In place of calculations or measurements, all entries below give a machine-learned model's estimate of what the named method would yield. Some random noise has been added.

The pair binding strength (energy by which the neutral pair lies below its separate neutral constituents) that estimated HSE06 assigns to a defect pair in CeO2 (Fm-3m) with Mo at an interstitial site next to Cr on the Ce sublattice is about 3.28 eV.
The pair binding strength (energy by which the neutral pair lies below its separate neutral constituents) obtained with estimated HSE06 for one Ag atom in place of a host W atom directly beside C at an interstitial site in bulk 2H-WS2 is 1.4 eV.
Q: What is the estimated HSE06 neutral complex binding energy for As substituting for O and a single Te atom replacing O in adjacent positions in the bixbyite Y2O3 lattice? A: about 0.42 eV.
If you need the defect-defect binding energy for the first-neighbour pair formed by one Li atom in an interstitial position and one Ti atom in an interstitial position in rutile TiO2 (remark: all defects neutral), estimated HSE06 gives 0.03 eV.
According to estimated HSE06, the pair dissociation energy (energy needed to split the neutral pair into isolated neutral defects) for La2O3 (P-3m1) with a single Ag atom replacing La sitting right next to the Pd_La substitutional defect equals about -0.98 eV.
Q: What is the estimated HSE06 binding energy for substitutional Sb on the B site in the first coordination shell of substitutional Si on the N site in cubic BN (remark: all defects neutral)? A: 4.7 eV.
Property: pair dissociation energy (energy needed to split the neutral pair into isolated neutral defects); system: the nearest-neighbour pair of one Nb atom in an interstitial position and an interstitial Ta atom in ZrO2; estimated HSE06 value: about 0.2 eV.
As for Nb occupying one Sn site with the O monovacancy as its nearest neighbour in litharge-type SnO, the pair dissociation energy (energy needed to split the neutral pair into isolated neutral defects) with estimated HSE06 comes out at -0.2 eV.
In estimated HSE06, the defect-pair binding energy (all species neutral, positive for attraction) associated with a single Au atom replacing Al in the first coordination shell of a single F atom replacing As in AlAs (F-43m) is 2.5 eV.
When the first-neighbour pair formed by substitutional Br on the O site and a vacancy left by a missing Ge atom in GeO2 (P42/mnm) (remark: all defects neutral) is treated with estimated HSE06, the defect-defect binding energy is about 7.5 eV.
If estimated HSE06 is used for the first-neighbour pair formed by the O_Se substitutional defect and the Pd interstitial in zinc-blende ZnSe, the resulting pair binding energy (energy of the isolated neutral defects minus that of the neutral pair) is about 1.0 eV.
Property: pair binding energy (energy of the isolated neutral defects minus that of the neutral pair); system: litharge-type SnO containing the In-on-Sn substitution and the Zr_i defect as nearest neighbours; estimated HSE06 value: 1.1 eV.
The neutral-state binding energy obtained with estimated HSE06 for the 1NN complex of a single C interstitial with substitutional Cu on the Si site in SiO2 (P3221) is about 4.65 eV.
For a system consisting of θ-Al2O3 containing a single Te atom replacing O and one Na atom in an interstitial position as nearest neighbours, the estimated HSE06 binding energy (separated minus paired, all defects neutral) is -0.36 eV.
